These calculated values have been blurred a little, so none is exact

We ran approximate HSE06 on the Ge_Ga-Zn_Ga pair in monoclinic Ga2O3 and found that its thermodynamic charge transition level (+1/0) from the valence band is 0.74 eV. When Al replacing a Zn atom paired with an In vacancy in InGaZnO4 [P2/m] (an ordered alloy) is calculated with approximate HSE06 (remark: Al_Zn–v_In can rearrange into a lower defect), the transition level above valence band (-1/-2) is 1.47 eV. When a complex of nitrogen replacing an oxygen atom and a W_Hf substitution in HfZrO4 [Pc] (an ordered alloy) is calculated with approximate HSE06 (remark: a level of N_O–W_Hf may be missing), the (+1/0) level measured from the valence band maximum is 3.6 eV. We ran approximate HSE06 on a vacant O site in wurtzite BeO [P63mc] and found that its +2/+1 level, VBM-referenced is 4.16 eV. When the nearest-neighbour pair of one C atom in place of a host Al atom and Mg on the Al sublattice in alpha-Al2O3 is calculated with approximate HSE06, the thermodynamic +3/+2 level above the valence band is 0.42 eV. We ran approximate HSE06 on the nearest-neighbour pair of Mg substituting for In and the Cd_In substitutional defect in zinc-blende InP [F-43m] and found that its -1/-2 level relative to the VBM is 0.14 eV. When Zn occupying one Si site immediately neighbouring interstitial H in diamond cubic Si is calculated with approximate HSE06 (remark: at or just beyond a band edge in HSE06), the transition level above valence band (+1/0) is -0.47 eV. We ran approximate HSE06 on substitutional Y on the Hf sublattice next to Y replacing a Hf atom in baddeleyite-type HfO2 and found that its thermodynamic charge transition level (-1/-2) from the valence band is 0.93 eV.